Note: every value here is a machine-learned estimate of the named method's result; none was calculated or measured. Some random noise has been added.

Modelling the defect in diamond cubic elemental silicon (Fd-3m, No. 227) made by adding the Mo_i defect to the vacancy-centred Se3V cluster (remark: all defects neutral) with ML-estimated DFT-HSE06, one finds that the stepwise interstitial binding energy is 1.3 eV.
The ML-estimated DFT-HSE06 functional places the binding energy (positive if they attract) (between neutral defects) for the (Ti_i–Zn_i) defect complex in α-Ge at about 1.26 eV.
In ML-estimated DFT-HSE06, the E_bind (positive if bound) for neutral pair from neutral constituents associated with the complex formed by substitutional Mn and substitutional Nb in diamond cubic silicon (Fd-3m) is 2.7 eV.
ML-estimated DFT-HSE06 predicts the association energy for neutral defects (> 0 is attractive) for the F-Cr pair (F_i–Cr_Ge) in Ge to be about 1.4 eV.
Note that the ML-estimated DFT-HSE06 Eb for neutral defects (isolated defects minus complex) for a substitutional Ba impurity neighboring a substitutional Ta impurity in Ge is 2.90 eV.
Based on ML-estimated DFT-HSE06, the binding energy Eb for neutral pair from neutral constituents (> 0 is attractive) for Pd on Ge's site next to interstitial C in diamond-cubic Ge (Fd-3m) is estimated at 1.3 eV.
We consider Cu at an interstitial site held at a single C3V defect in diamond-cubic Ge (Fd-3m), for which the ML-estimated DFT-HSE06 neutral-interstitial binding energy is 3.2 eV.
The total binding energy (energy released on assembling the neutral cluster from isolated neutral defects) that ML-estimated DFT-HSE06 assigns to a vacancy whose nearest neighbours include one Te and one Al in diamond-cubic Ge (Fd-3m) is about 3.2 eV.
The pairing energy for neutral pair from neutral constituents (positive means attraction) obtained with ML-estimated DFT-HSE06 for a complex of substitutional copper and substitutional fluorine in Si-I is about 1.8 eV.
